Estimates, from a fitted model

Columns: ML-estimated band gap [eV]; ML-estimated Debye characteristic temperature [K]; ML-estimated average volume per atom [Å³]; ML-estimated melting point [K]; ML-estimated thermal conductivity λ [W/(m K)]
CsFe₄In₅Te₁₂ | 0.72, 157, 32.6, 1064, 1.09
Al0.2B0.8P | 2.07, 819, 13.29, 2092, 90
La2CuB8O16 | 3.68, 515, 10.68, 1411, 3.71
Li0.72Zn0.1Ge1.9Ga0.28N3 | 3.58, 614, 11.52, 1627, 14.3
MoB₂(ON)₂ | 2.65, 755, 8.84, 1537, 21.7
Co₀.₈₈Ni₀.₁₂TiO₃ | 2.24, 567, 10.30, 1768, 3.41
Si₀.₃Ge₀.₇Se₂ | 2.31, 195, 27.1, 940, 1.61
LiSb₂.₉₁Bi₀.₀₉PbS₆ | 1.47, 204, 23.9, 867, 0.65
MgLiS | 2.82, 456, 17.22, 1312, 16.3
Ba₃Te₂Se | 3.14, 182, 39.9, 1941, 3.12
LiGa(SiSe₃)₂ | 2.88, 233, 24.2, 1011, 1.28
Fe₂CoPdO₆ | 1.06, 469, 10.23, 1465, 6.0
Cs₂Mo₃Se₃O₁₆ | 3.18, 252, 16.18, 915, 1.35
In₂SnCl₆O | 3.56, 164, 25.6, 570, 0.59
BaZnH2O4 (R-3) | 3.95, 312, 12.01, 994, 1.84
SrLi₂SnSe₄ | 2.25, 219, 25.1, 1204, 1.42
Nd₃AlCuSe₇ | 1.95, 239, 24.3, 1476, 0.80
Ca₂NiSe₃ | 0.99, 259, 23.0, 1493, 1.74
LiTaCoO4 | 3.10, 456, 10.71, 1761, 2.67
SrHgGeSe₂.₄Te₁.₆ | 1.50, 165, 29.6, 1039, 0.490
Sr2V2Te5O17 | 2.73, 309, 14.73, 1072, 1.13
In₀.₃Ga₀.₃₉As₀.₇P₀.₆₁ | 0.94, 286, 21.7, 1043, 2.88
K₀.₉₄Na₀.₀₆P₁₅ | 1.63, 295, 22.5, 737, 3.92
Rb(BiO₃)₂ | 1.80, 239, 17.15, 1185, 2.84